Machine-learning estimates, not calculations

Formula; Method; Remark; Work of separation [J/m²]
Li(110)/Ga2AsP(112) [zincblende (110)] junction; ML-estimated r²SCAN+rVV10; this method failed a lab check: work of separation; 1.74
CrSb(0001)/Zr3GeO8(001) junction; ML-estimated r²SCAN+rVV10; this method failed a lab check: work of separation; 1.29
TaB2(10-11)/ZrNi3(0001) junction; ML-estimated r²SCAN+rVV10; -; 3.82
Mg(0001)/NbB(010) stack; ML-estimated r²SCAN+rVV10; this method has passed no lab check, and failed one on pairs that react; 2.61
MgB2(0001)/BaH2(001) junction; ML-estimated r²SCAN+rVV10; this method failed a lab check: work of separation; 1.67
AuI(001)/AlAs(100) junction; ML-estimated r²SCAN+rVV10; -; 0.32
KBrO3(11-20)/Ge(100) junction; ML-estimated r²SCAN+rVV10; -; 0.93
Fm-3m AgCl(110) on P4/nmm WO3(001); ML-estimated r²SCAN+rVV10; -; 0.42
YSi(001)/TiGa3(112) junction; ML-estimated r²SCAN+rVV10; -; 2.04
TiO(001)/CaMg2Bi2(0001) junction; ML-estimated r²SCAN+rVV10; this method failed a lab check: work of separation; 1.2
P4/mmm NbRu(110) on P21212 Pd7Se4(100); ML-estimated r²SCAN+rVV10; -; 3.4
Im-3m Na(100) on I41/amd LuVO4(110); ML-estimated r²SCAN+rVV10; this method failed a lab check: work of separation; 0.76
Ba2PbO4(112)/ThSiO4(100) junction; ML-estimated r²SCAN+rVV10; -; 1.69
Ca3V2O8(11-2)/InGaN2(110) [wurtzite (10-10)] junction; ML-estimated r²SCAN+rVV10; -; 1.11
I4/mmm TiH2(101) on I4/mmm La2O2Te(101); ML-estimated r²SCAN+rVV10; this method failed a lab check: work of separation; 0.5
Sr(111)/CaTiO3(001) stack; ML-estimated r²SCAN+rVV10; this method failed a lab check: a work of adhesion's change between two substrates; 1.04